Learned estimates of DFT results for known or invented materials (not first-principles results):

At the ML-r2SCAN+rVV10 level, the MoS2 monolayer/Ni(111) interface shows an unrelaxed W_sep of 1.46 J/m².
At the ML-r2SCAN+rVV10 level, the PtTe2 monolayer/Mo(111) interface shows an unrelaxed W_sep of 2.62 J/m².
At the ML-r2SCAN+rVV10 level, the WSi2N4 monolayer/TiC(100) interface shows an unrelaxed W_sep of 0.40 J/m².
According to ML-r2SCAN+rVV10, the PtSe2 monolayer/As(01-12) interface has an unrelaxed W_sep of 0.37 J/m².
According to ML-r2SCAN+rVV10, the HfSe2 monolayer/NbSe2 interface has an unrelaxed W_sep of 0.26 J/m².
According to ML-r2SCAN+rVV10, monolayer SnO on In(101) has an unrelaxed W_sep of 0.37 J/m².
At the ML-r2SCAN+rVV10 level, the BiOBr monolayer/NbC(100) interface shows an unrelaxed W_sep of 0.45 J/m².
At the ML-r2SCAN+rVV10 level, the SnSe2 monolayer/PtTe interface shows an unrelaxed W_sep of 0.31 J/m².
According to ML-r2SCAN+rVV10, monolayer α-In2Se3 (tetrahedral In down) on MoSi2(110) has an unrelaxed W_sep of 1.41 J/m².
At the ML-r2SCAN+rVV10 level, the MoSe2 monolayer/Pd(110) interface shows an unrelaxed W_sep of 1.47 J/m².
According to ML-r2SCAN+rVV10, the MoSe2 monolayer/ZrTe2 interface has an unrelaxed W_sep of 0.27 J/m².
According to ML-r2SCAN+rVV10, the InSe monolayer/graphite interface has an unrelaxed W_sep of 0.26 J/m².
At the ML-r2SCAN+rVV10 level, the GeSe monolayer/Ir(110) interface shows an unrelaxed W_sep of 4.31 J/m².
According to ML-r2SCAN+rVV10, monolayer ZrS3 on Tl(0001) has an unrelaxed W_sep of 0.48 J/m².
At the ML-r2SCAN+rVV10 level, the WSSe monolayer (Se side down)/NiTe2 interface shows an unrelaxed W_sep of 0.30 J/m².
According to ML-r2SCAN+rVV10, monolayer phosphorene on Ni(111) has an unrelaxed W_sep of 3.15 J/m².